Q: What does ML-r2SCAN meta-GGA give for Hf(N<sub>3</sub>)<sub>2</sub> [P2<sub>1</sub>/m, no. 11]?
A: The vibrational free energy (298 K) is 81 meV/atom.

Task: estimate the ML-r2SCAN meta-GGA result for Fr<sub>4</sub>KF<sub>5</sub> [I4/m, no. 87].
Answer: vibrational free energy (298 K) -63 meV/atom

Q: What does ML-r2SCAN meta-GGA give for InAlTeO<sub>6</sub> [P-31c, no. 163]?
A: The vibrational free energy (298 K) is 60 meV/atom.

Q: What does ML-r2SCAN meta-GGA give for Rb<sub>4</sub>Na<sub>8</sub>Al<sub>9</sub>Si<sub>9</sub>O<sub>36</sub>F<sub>3</sub> [P-43n, no. 218]?
A: The vibrational free energy (298 K) is 56 meV/atom.

Q: What does ML-r2SCAN meta-GGA give for K3U2As6Pd6Pb6 [C2/m]?
A: The vibrational free energy (298 K) is -62 meV/atom.

Q: What does ML-r2SCAN+rVV10 give for NiMnP<sub>2</sub>S<sub>6</sub> [C2, no. 5]?
A: The vibrational free energy (298 K) is 9 meV/atom.

Q: What does ML-r2SCAN meta-GGA give for NaLaSiS<sub>4</sub> [P2<sub>1</sub>, no. 4]?
A: The vibrational free energy (298 K) is -9 meV/atom.

Q: What does ML-r2SCAN meta-GGA give for Ca<sub>2</sub>AlNbO<sub>6</sub> [P2<sub>1</sub>/c, no. 14]?
A: The vibrational free energy (298 K) is 47 meV/atom.

Q: What does ML-r2SCAN meta-GGA give for Li<sub>2</sub>BS<sub>3</sub> [Cc, no. 9]?
A: The vibrational free energy (298 K) is 29 meV/atom.

Q: What does ML-r2SCAN meta-GGA give for Ag<sub>6</sub>SeO<sub>6</sub> [R-3, no. 148]?
A: The vibrational free energy (298 K) is -6 meV/atom.

Task: estimate the ML-r2SCAN meta-GGA result for Na4AmTaAg4O10 [Pnma].
Answer: vibrational free energy (298 K) 11 meV/atom

Task: estimate the ML-r2SCAN meta-GGA result for Tl2CuCdF6 [Cm].
Answer: vibrational free energy (298 K) -27 meV/atom

Q: What does ML-r2SCAN meta-GGA give for ZrRuRhGa [F-43m, no. 216]?
A: The vibrational free energy (298 K) is -13 meV/atom.

Task: estimate the ML-r2SCAN meta-GGA result for YOMo [Cmce].
Answer: vibrational free energy (298 K) 7 meV/atom

Q: What does ML-r2SCAN meta-GGA give for Mn<sub>3</sub>Cr<sub>2</sub>AgSn<sub>2</sub> [R-3, no. 148]?
A: The vibrational free energy (298 K) is -35 meV/atom.

Task: estimate the ML-r2SCAN meta-GGA result for Ni<sub>2</sub>BSe<sub>3</sub> [Cc, no. 9].
Answer: vibrational free energy (298 K) 2 meV/atom

Q: What does ML-r2SCAN+rVV10 give for BiSBr [Pnma, no. 62]?
A: The vibrational free energy (298 K) is -50 meV/atom.

Task: estimate the ML-r2SCAN meta-GGA result for CaHfSeS<sub>2</sub>O<sub>12</sub> [R3c, no. 161].
Answer: vibrational free energy (298 K) 56 meV/atom

Task: estimate the ML-r2SCAN meta-GGA result for PoO<sub>2</sub> [Pbca, no. 61].
Answer: vibrational free energy (298 K) 15 meV/atom

Task: estimate the ML-r2SCAN+rVV10 result for ordered Ba<sub>0.5</sub>Ca<sub>1.5</sub>Cu<sub>2</sub>Sn<sub>2</sub>Te<sub>5</sub> [I-4, no. 82].
Answer: vibrational free energy (298 K) -66 meV/atom

Q: What does ML-r2SCAN+rVV10 give for (NF4)2S2O8 [P21/c]?
A: The vibrational free energy (298 K) is 51 meV/atom.

Q: What does ML-r2SCAN meta-GGA give for SnZr<sub>3</sub>O<sub>8</sub> [P1, no. 1]?
A: The vibrational free energy (298 K) is 46 meV/atom.

Q: What does ML-r2SCAN meta-GGA give for FeRhSn [Cm, no. 8]?
A: The vibrational free energy (298 K) is -27 meV/atom.